Estimates, from a fitted model

# ML-estimated E_g [eV]; ML-estimated Young's modulus E [GPa]; ML-estimated bulk modulus K [GPa]; ML-estimated heat of formation [eV/atom]; ML-estimated mean atomic volume [Å³]
Sm0.9Lu0.1ClO = 4.89 100 83 -3.45 17.70
rhombohedral LiGdTe2 (space group R-3m) = 1.79 48 33.3 -1.47 28.9
Sc(AgTe)3 = 0.45 41 43.7 -0.56 25.7
Ag2Cu2SnS4 = 1.22 49 58 -0.32 20.4
Na2Al2SnS6 = 2.87 31 23.3 -1.17 24.2
SnBiO2I = 1.82 61 51 -1.20 21.8
Li0.55Ag0.45GaO2 = 3.16 130 136 -1.90 10.92
BaMgSiSe4 = 3.28 43 32.0 -1.43 28.0
In0.02Ga0.98Nb4S8 (space group F-43m) = 0.10 110 96 -1.16 19.24
Rb2AgBr2I = 3.35 18 15.7 -1.43 37.2
tetragonal Rb2BaCdS4 (space group I-4) = 2.76 34 26.9 -1.37 30.1
K3Na2Nb3Cu2Se8 = 1.23 39 27.3 -1.02 25.2
Sr2TeO = 3.19 60 51 -2.50 26.7
Zn0.1Cd2.9P2 = 0.72 63 65 -0.22 23.2
K2Mg(SnSe3)2 = 1.99 27 18.5 -0.93 30.1
NaZrCuSe3 = 1.01 51 40.4 -1.20 22.0
Na0.25K0.75LiTe = 2.92 32 21.4 -1.20 28.6
Ta3F8 = 1.56 90 67 -2.88 12.97
Ba2AuC = 0.89 38 36.5 -0.27 29.7
Cs3Bi1.4Sb0.6Br9 = 2.44 18 13.4 -1.33 38.4
Ni0.9384Mg0.0816O2 = 0.96 130 94 -0.91 10.28
SnS0.95Se0.05 = 1.10 48 34.5 -0.52 24.5
BaPdI3.8V0.2O12 = 1.95 39 32.0 -0.85 16.40
rhombohedral K0.96Na0.04AsF6 (space group R-3) = 7.61 13 7.1 -2.62 14.51